crystal & symmetry & case & method & remark & result \\
\hline
(0001)-oriented Be₃Nb₂Si surface & #166 & - & an ML model of the study of adsorption in HSE06+D4 (starting from r2SCAN's structures) & - & H adsorption energy (HSE06+D4) -1.0 eV \\
orthorhombic Rh₂O₃(001) on an orthorhombic RuSb₂(110) substrate & - & - & ML-r2SCAN+rVV10 with HSE06 band edges & - & valence band offset of Rh₂O₃ with respect to RuSb₂ -0.8 eV \\
PdSrAs & #139 & - & ML-r²SCAN & - & intraband plasma frequency 3.6 eV \\
C₉H₇ClO₂ & #14 & - & ML-r2SCAN+rVV10 & - & incompressibility 13 GPa \\
TiP₃N₆ & #29 & Al substitutional on Ti (Al_Ti) & ML-HSE06 & further charges may be stable & (−1/0) acceptor level above the valence band 0.8 eV \\
single-layer WS₂ in contact with NiTe₂ & - & - & ML-r2SCAN+rVV10 & - & Wad (unrelaxed) 0.3 J/m2 \\
In₀.₅Al₀.₅As₀.₅Sb₀.₅–Al₀.₂₅Ga₀.₇₅As₀.₃₁₂₅Sb₀.₆₈₇₅ heterointerface on a (001) InAs substrate & - & - & ML-HSE06 with spin–orbit coupling & this method failed a lab check & conduction band offset of Al₀.₂₅Ga₀.₇₅As₀.₃₁₂₅Sb₀.₆₈₇₅ with respect to In₀.₅Al₀.₅As₀.₅Sb₀.₅ -0.1 eV \\
SnSrS₃ & #62 & - & ML-HSE06 & - & predicted energy band gap 1.6 eV \\
Ta3Ir2Si & Fd-3m & - & ML-r²SCAN & - & modulus of rigidity (G) 95 GPa \\
film of ScIr on Si(111), with segregated H & - & - & ML-r²SCAN & - & interface energy 0.4 J/m2 \\
Li(110) on KMgF3(110) (cubic perovskite structure) & - & - & ML-r2SCAN+rVV10 & this method failed a lab check & work of separation 0.7 J/m2 \\
HgSbO₃ & #146 & - & ML-r2SCAN+rVV10 & - & modulus of rigidity (G) 29 GPa \\
Ca3O2F4 & I4122 & (116) surface & ML-r2SCAN+rVV10 & - & ionization potential 5.2 eV \\
CdTe–Al₀.₂₅Ga₀.₇₅Sb heterointerface on a (001) GaSb substrate & - & - & ML-HSE06 with spin–orbit coupling & this method failed a lab check & conduction band offset of Al₀.₂₅Ga₀.₇₅Sb with respect to CdTe 0.1 eV \\
film of Hf₅Si₃ on GaP(001) & - & - & ML-r²SCAN & - & interface energy 0.3 J/m2 \\
GaK₄Se₃ & #12 & neutral Se vacancy (V_Se), Se-rich & ML-r2SCAN+rVV10 & - & E_f 3.3 eV \\